Predictions of a model fitted to DFT for real and hypothetical materials

At the ML-r²SCAN+rVV10 level, Ti3AlN (100) [Pm-3m] on top of CdTe (110) [F-43m] (remark: this method failed a lab check) shows a work of separation per unit area of 1.3 J m⁻². At the ML-r²SCAN+rVV10 level, I-42d AgGaTe2(101) on P-6m2 InSe(0001), fit 2 (remark: this method failed a lab check) shows a work of separation per unit area of 0.2 J m⁻². At the ML-r²SCAN+rVV10 level, Zr3GeO8 (001) [I-42m] on top of GdNbO4 (110) [C2/c] (remark: this method failed a lab check) shows a work of separation per unit area of 1.5 J m⁻². According to ML-r²SCAN+rVV10, NaHoS2 (10-14) [R-3m] on top of InSb (110) [F-43m] (remark: this method failed a lab check) has a work of separation per unit area of 0.3 J m⁻².